Machine-learning estimates for possibly hypothetical materials (not simulated directly).

Within ML-r²SCAN+rVV10, a Mo(110)/HfGeO4(001) (scheelite structure) stack (remark: this method failed a lab check) is found to have an interfacial work of separation of 2.24 J/m². Re(0001) on Ti2N(110) (anti-rutile structure) was studied in ML-r²SCAN+rVV10 (remark: this method failed a lab check), where its interfacial work of separation equals 3.88 J/m².